Estimated by a model fitted to DFT

## CaZn2As2(0001)/SrSb2O6(10-11)
ML-estimated r²SCAN+rVV10 results
interfacial work of separation: 0.94 J m-2